Surrogate-model predictions

Task: estimate the estimated r2SCAN result for Hf migration by the interstitial mechanism in SiC in P63mc (4H, charge +2).
Answer: energy barrier for diffusion (excluding formation) 2.31 eV

Task: estimate the ML-estimated HSE06 result for the As_Si-Zn_Si pair in α-quartz SiO2 (remark: shallow levels aren't counted).
Answer: ε(0/-1) measured down from the conduction band edge 5.92 eV

Q: What does ML-HSE06 give for a complex of Zr at a Mg site and a C_i interstitial in B1 MgO (remark: shallow levels aren't counted)?
A: The (+4/+3) level measured from the valence band maximum is 1.41 eV.

Q: What does ML-estimated HSE06 give for the nearest-neighbour pair of C at a site normally held by O and the W-on-Hf substitution in monoclinic HfO2 (remark: shallow levels aren't counted)?
A: The +4/0 ionization level above the VBM is 2.34 eV.